Approximate values from a learned model for materials that may not exist

Within ML-r2SCAN+rVV10, a stack of two Ta3SiTe6 monolayers (remark: this method failed a lab check) is found to have an ideal work of separation of 0.362 J/m^2. Within ML-DFT (r2SCAN), the (1 0 0) SrV3Ru3O11 surface (space group No. 5) is found to have an E_surf of 1.23 J/m^2. Within ML-DFT (r2SCAN), Gd4Pd3 (space group No. 220) is found to have a bulk modulus B_0 of 72 GPa. Within ML-DFT (r2SCAN), SrZnCuGa2 (space group No. 129) is found to have an E_f of -0.36 eV per atom. Within ML-r2SCAN+rVV10, Cs2LaCeS4 (space group No. 10) is found to have a m_h* of 37 mₑ. Within ML-DFT (r2SCAN), ScIn3 deposited on cadmium sulfide (0001) is found to have an areal energy density of the interface of -0.72 J/m^2. Within ML-DFT (r2SCAN), RaZnPH (space group No. 156) is found to have an E_f of -0.72 eV per atom. Ba3YAgGeO7 (space group No. 150) was studied in ML-r2SCAN and HSE06, where its clamped-ion dielectric permittivity ε(∞) equals 3.75. Within ML-DFT (r2SCAN), ZrCoPdIn (space group F-43m) is found to have an estimated band gap of 0.00 eV. amorphous Si0.9Hf0.1O2 on Ga2AsSb was studied in ML-r2SCAN with hybrid band edges (remark: a learned potential made the glass; this method failed a lab check), where its conduction band lineup (Si0.9Hf0.1O2 measured from Ga2AsSb) equals 4.12 eV. C6H20N2O8P2 (space group No. 14) was studied in ML-r2SCAN+rVV10, where its m_h* equals 13.6 mₑ. Ta7Cu3Mo2Cl4O23 (space group No. 5) was studied in ML-r2SCANh (remark: without LO-TO splitting), where its highest phonon wavenumber at q = 0 (without LO–TO splitting) equals 976 cm^-1. a film of iridium(111) on Al-terminated Ta2AlC(0001) was studied in ML-r2SCAN+rVV10 (remark: this method failed a lab check), where its work of separation W_sep equals 5.11 J/m^2. Mg3BeS4 (space group R3m) was studied in ML-vdW-DF-cx, where its estimated band gap equals 3.04 eV. LaSCl (space group Pnma) was studied in ML-r2SCAN and r2SCAN+rVV10, where its clamped-ion dielectric permittivity ε(∞) equals 5.40. Within ML-r2SCAN+rVV10, YInS2 (space group No. 160) (T/K = 300) is found to have an isotopically pure κ_ph of 1.20 W/m-K. the (0 1 1) YAl2O3N surface (space group No. 63) was studied in ML-DFT (r2SCAN), where its E_surf equals 1.55 J/m^2. Within ML-r2SCAN with HSE06 band edges, V on Gd's site in GdVO2(SO3)2 (space group P21/c) (remark: further charges may be stable) is found to have a (+1/0) defect level above the top of the valence band of 1.07 eV. amorphous titanium oxynitride (N/(N+O) = 0.25) was studied in ML-DFT (r2SCAN) (remark: a learned potential made the glass), where its static dielectric constant ε_0 equals 35.7. Within ML-r2SCAN+rVV10 with HSE06 band edges, Fm-3m Ag(110) on Pnma BaCO3(101) (remark: this method failed a lab check) is found to have an E_c − E_F at the interface of 2.75 eV. Sr16MnGe15O48 (space group No. 225) was studied in ML-DFT (r2SCAN), where its E_f equals -2.49 eV per atom. Within ML-r2SCAN+rVV10, monolayer PtSe2 on TiTe2 is found to have an unrelaxed work of adhesion of 0.28 J/m^2. δ-Ni2Si(001)/V2P3(111) [Fmmm] was studied in ML-r2SCAN+rVV10 (remark: this method failed a lab check), where its work of separation W_sep equals 2.93 J/m^2. N on O's site in SrFe2O4 (space group I41/a) was studied in ML-r2SCAN with HSE06 band edges (remark: further charges may be stable), where its (0/-1) defect level above the top of the valence band equals 1.95 eV.